# Predictions of a model fitted to DFT for real and hypothetical materials (not simulated directly)

Compound; Symmetry; Case; Functional; Remark; Result
LaIr2 on ZnO(10-10); -; -; ML-r2SCAN with HSE06 band edges; this method failed a lab check; Ec − EF at the interface -0.17 eV
LaCu2InGe; P4/nmm; neutral missing Ge atom, Ge-rich limit; ML-r²SCAN; -; E_f 2.29 eV
MnRuPd2; P42/m; -; ML-r²SCAN; -; shear modulus 75 GPa
InCu3Ni3TeSe; P-43m; neutral missing In atom, In-rich limit; ML-r2SCAN+rVV10; -; E_f 1.38 eV